Learned estimates of DFT results for possibly hypothetical materials

Compound  Space group  Theory  Compression modulus [GPa]
KWSbO$_6$  #46  ML-r2SCAN+rVV10  110
HoRh$_2$Al$_9$  #191  ML-r2SCAN  105
Ca3SnTe4  I-43m  ML-r2SCAN+rVV10  40.2
BaHgSbSe$_3$S  #8  ML-r2SCAN  27.6
Li$_4$MgZr$_{15}$N$_{20}$  #83  ML-r2SCAN  227
Cr$_2$Pd$_2$C  #166  ML-r2SCAN  170
Ba6Sc2Ga4O15  P2/c  ML-r2SCAN  100
NaMg2InF8  Cmmm  ML-r2SCAN  80